BaNi3FeO8 (C2/m), at 300 K
functional: ML-r²SCAN+U
isotopically pure lattice thermal conductivity: 13.7 W/(m K)